Surrogate-model predictions

According to ML-predicted r2SCAN+rVV10, Fm-3m Ag(111) on C2/c BiO2(11-1) (remark: this method failed a lab check: work of separation) has a work of separation of 1.33 J/m2.
At the ML-predicted r2SCAN+rVV10 level, a Pt2Si(101)/Pt2Ge3(100) stack shows a work of separation of 2.62 J/m2.
At the ML-predicted r2SCAN+rVV10 level, Rh(001) on TaN-ended Ta2N(11−21) (ε-Fe2N structure) (remark: this method has passed no lab check, and failed one on pairs that react) shows a work of separation of 5.67 J/m2.
According to ML-predicted r2SCAN+rVV10, a VN(100)/Sn2S3(001) stack (remark: this method failed a lab check: work of separation) has a work of separation of 0.63 J/m2.
At the ML-predicted r2SCAN+rVV10 level, Ru(0001) on NbO(110) (niobium monoxide structure) (remark: this method has passed no lab check, and failed one on pairs that react) shows a work of separation of 3.71 J/m2.
According to ML-predicted r2SCAN+rVV10, a SiO2(100) (P41212)/BAs(110) stack has a work of separation of 2.34 J/m2.
According to ML-predicted r2SCAN+rVV10, a HfO2(010) (Pbca)/GdAlO3(100) stack has a work of separation of 2.98 J/m2.
At the ML-predicted r2SCAN+rVV10 level, a SrRuO3(100)/InTe(111) stack shows a work of separation of 1.5 J/m2.
According to ML-predicted r2SCAN+rVV10, a ZnRh2O4(100)/MnO(100) stack has a work of separation of 1.79 J/m2.
At the ML-predicted r2SCAN+rVV10 level, a LaSn3(111)/Co2FeAl(111) stack shows a work of separation of 2.95 J/m2.
At the ML-predicted r2SCAN+rVV10 level, an Ir4Si5(001)/Li3PO4(100) stack (remark: this method failed a lab check: work of separation) shows a work of separation of 0.63 J/m2.
At the ML-predicted r2SCAN+rVV10 level, P-6m2 LiPd(10-11) on Fm-3m Co2MnAl(111) shows a work of separation of 3.16 J/m2.
At the ML-predicted r2SCAN+rVV10 level, an YGe(010)/YOF(01-12) stack (remark: this method failed a lab check: work of separation) shows a work of separation of 1.06 J/m2.
According to ML-predicted r2SCAN+rVV10, I4/mcm Nb5Ge3(110) on I-42m Zr3GeO8(001) (remark: this method failed a lab check: work of separation) has a work of separation of 2.44 J/m2.
According to ML-predicted r2SCAN+rVV10, a ThO2(111)/RbErO2(0001) stack has a work of separation of 0.19 J/m2.
At the ML-predicted r2SCAN+rVV10 level, a Ta2Si(101)/CuBSe2(101) stack (remark: this method failed a lab check: work of separation) shows a work of separation of 2.39 J/m2.
At the ML-predicted r2SCAN+rVV10 level, an AlP(111)A/MgTe(10-10) stack shows a work of separation of 0.63 J/m2.
According to ML-predicted r2SCAN+rVV10, a Cr(100)/SrN6(011) stack (remark: this method failed a lab check: work of separation) has a work of separation of 1.55 J/m2.
At the ML-predicted r2SCAN+rVV10 level, a PdSb2(100)/NbB(010) stack shows a work of separation of 2.9 J/m2.
According to ML-predicted r2SCAN+rVV10, In(101) on AlF3(10−10) (rhombohedral trifluoride structure) (remark: this method failed a lab check: a work of adhesion's change between two substrates) has a work of separation of 0.2 J/m2.
According to ML-predicted r2SCAN+rVV10, a Ti2AlN(10-10)/Bi(0001) stack has a work of separation of 1.13 J/m2.
At the ML-predicted r2SCAN+rVV10 level, Pm-3m CoAl(100) on Cmcm NiB(111) shows a work of separation of 5.58 J/m2.
According to ML-predicted r2SCAN+rVV10, Fm-3m Co(110) on Cmcm SrSn(010) has a work of separation of 1.67 J/m2.
At the ML-predicted r2SCAN+rVV10 level, Pm-3m ScAl3(111) on R-3m AgScO2(0001) (remark: this method failed a lab check: work of separation) shows a work of separation of 1.97 J/m2.